At the ML-DFT-r2SCAN level, TiCu2Al on SiGe(110) shows an interface energy of 0.93 J/m².
At the ML-DFT-r2SCAN level, a film of VPd2 on 4H-SiC(000-1) shows an interface energy of 1.07 J/m².
At the ML-DFT-r2SCAN level, a film of Ca on β-Ga2O3(001) shows an interface energy of -5.75 J/m².
At the ML-DFT-r2SCAN level, a film of Ti2Ga3 on GaSb(001) shows an interface energy of 1.00 J/m².
According to ML-DFT-r2SCAN, NiSb2 on diamond(110) has an interface energy of 4.27 J/m².
At the ML-DFT-r2SCAN level, a film of Rh2Si on GaN(0001) shows an interface energy of 1.77 J/m².
At the ML-DFT-r2SCAN level, a film of Sc3RuC4 on ZnTe(001) shows an interface energy of -0.22 J/m².
At the ML-DFT-r2SCAN level, a film of LaCu2 on InGaP2(001) shows an interface energy of -1.61 J/m².
According to ML-DFT-r2SCAN, a film of Y3Au2 on Ge(111) has an interface energy of -0.94 J/m².
According to ML-DFT-r2SCAN, a film of ZrPt3 on Ge(001) has an interface energy of 0.76 J/m².
According to ML-DFT-r2SCAN, a film of V2H on 4H-SiC(000-1) has an interface energy of 1.38 J/m².
According to ML-DFT-r2SCAN, a film of HfPt3 on O-terminated diamond(001) has an interface energy of -1.58 J/m².
At the ML-DFT-r2SCAN level, a film of TaB2 on Si(110) shows an interface energy of 1.09 J/m².
At the ML-DFT-r2SCAN level, a film of Ni2Ga3 on 3C-SiC(001) shows an interface energy of 1.82 J/m².
At the ML-DFT-r2SCAN level, a film of Gd3Si5 on β-Ga2O3(100) shows an interface energy of -2.90 J/m².
At the ML-DFT-r2SCAN level, HfNi2Si2 on Si(110), with segregated W shows an interface energy of 1.19 J/m².
At the ML-DFT-r2SCAN level, NiGa on c-BN(001) shows an interface energy of 4.42 J/m².
According to ML-DFT-r2SCAN, a film of YSb on Si(001) has an interface energy of 1.01 J/m².
At the ML-DFT-r2SCAN level, a film of LaRu2 on CdTe(001) shows an interface energy of -0.99 J/m².
At the ML-DFT-r2SCAN level, a film of HfRh on AlP(001) shows an interface energy of 0.50 J/m².
At the ML-DFT-r2SCAN level, a film of PdIn on Ge(001) shows an interface energy of 0.75 J/m².
According to ML-DFT-r2SCAN, a film of WIr3 on diamond(110) has an interface energy of 4.63 J/m².
According to ML-DFT-r2SCAN, a film of TaB on SiGe(001) has an interface energy of 1.93 J/m².
According to ML-DFT-r2SCAN, Y3Au2 on InP(001) has an interface energy of -1.54 J/m².